A fitted model's guesses for real and hypothetical materials

1. AlRhO3 (R3c): ML-r²SCAN elastic stiffness C33 365 GPa
2. Zr4WC5 (R-3m): ML-r²SCAN elastic stiffness C33 490 GPa
3. ZrZn2Pb2 (P4/nmm): ML-r²SCAN elastic stiffness C33 111 GPa
4. Cu2MoS3O10 (P1): ML-r²SCAN+rVV10 elastic stiffness C33 61 GPa
5. NaPdAlF6 (P-31c): ML-r²SCAN elastic stiffness C33 67 GPa
6. In2SnSeS2 (P-1): ML-r²SCAN+rVV10 elastic stiffness C33 48 GPa
7. SrSi6 (Cmcm): ML-r²SCAN elastic stiffness C33 141 GPa
8. CoIrGe2 (Pmn21): ML-r²SCAN elastic stiffness C33 264 GPa